Machine-learning estimates, not calculations

hexagonal GaN, complex of one Ba atom in place of a host Ga atom and O at a site normally held by N at nearest-neighbour separation by surrogate HSE06 → pair binding energy for a Fermi level at the conduction band's bottom 1.37 eV
polar orthorhombic HfO2, P on the O sublattice in the first coordination shell of Y on the Hf sublattice by surrogate HSE06 → binding energy of the neutral pair 2.42 eV
orthorhombic Si2N2O, single S atom replacing N adjacent to the P_Si substitutional defect by ML-HSE06 → binding energy, neutral complex from neutral partners 3.64 eV